Estimates, from a fitted model

# ML-estimated band-gap energy [electron volts]; ML-estimated formation enthalpy [eV per atom]; ML-estimated Debye temperature [K]
Rb3Cd2Cl7: 4.88 -1.8 194
ZnSe$_{0.1}$Te$_{0.9}$: 2.18 -0.63 229
Ag$_3$BSe$_3$: 1.78 -0.13 131
Cs$_{0.5}$Rb$_{1.5}$TiBr$_6$: 1.67 -1.7 128
BaBiTe2.62Se0.38: 0.37 -0.9 163
Y2SCl3.6Br0.4: 4.36 -2.5 234
Cu$_3$Sb$_{0.91}$Sn$_{0.09}$S$_4$: 0.89 -0.31 300
Fe$_{0.7}$Mg$_{0.3}$CeCuS$_3$: 1.10 -1.4 300
Ho$_2$HfTe$_5$: 0.28 -1.3 197
Ta$_2$Ge$_2$PbSe$_{11}$: 1.15 -0.54 173
NaZrAgS$_3$: 1.91 -1.3 243
Rb$_{2.76}$Na$_{0.24}$TaO$_8$ (I$\bar{4}$2m): 4.38 -1.6 228
Cs$_2$GeAs$_2$: 1.30 -0.51 137
Ba$_2$ZnS$_2$Br$_2$: 3.63 -2.1 199
Mg$_2$Ge$_{0.1}$Si$_{0.9}$: 0.80 -0.24 565
LiCuAl$_2$Te$_4$: 2.39 -0.64 223
Al$_2$Ag$_2$Bi$_2$Se$_3$Cl$_8$: 1.99 -1.0 162
Bi$_2$ZnSe$_4$: 0.79 -0.45 176
BaEu$_2$Si$_3$O$_{10}$ (P2$_1$/m): 3.52 -3.4 394
Br$_{0.06}$Cs$_3$F$_{6.94}$Ti: 4.25 -3.3 196
RbSnSb: 0.50 -0.39 168
Pt0.99Ta0.01O2: 1.41 -0.61 397
Nb4SrAs2S8: 0.68 -1.2 325
CeMg$_3$P$_3$: 0.89 -1.1 388
C6Cl4S2: 3.17 0.02 187
Sr$_2$Sc$_{0.99}$Gd$_{0.01}$SbO$_6$: 3.79 -3.1 524
KTa$_{0.85}$Nb$_{0.15}$O$_3$ (Pm$\bar{3}$m): 3.42 -2.9 495
Pr$_4$Ti$_6$PbO$_{20}$: 3.03 -3.3 466
AlIn$_2$O$_2$ICl$_4$: 3.15 -1.7 168
Na$_{0.2}$Li$_{2.8}$N: 2.24 -0.42 631
Cd$_{0.3}$Ca$_{0.7}$O: 4.14 -2.7 512
Mn$_{0.04}$Sr$_{0.96}$O$_2$: 2.48 -2.2 379